Machine-learning estimates, not calculations

Within ML-estimated r2SCAN+rVV10, WC(11-20) deposited on PdHg(110) is found to have a separation work of 2.64 J/m2.

Within ML-estimated r2SCAN+rVV10, Ta2AlC(0001) deposited on Zn(0001) is found to have a separation work of 3.45 J/m2.

PtTe2(0001) deposited on TlBiS2(0001) was studied in ML-estimated r2SCAN+rVV10 (remark: this method failed a lab check: work of separation), where its separation work equals 0.33 J/m2.

Within ML-estimated r2SCAN+rVV10, TaN(10-11) (P-62m) deposited on Ni3N(11-21) is found to have a separation work of 3.46 J/m2.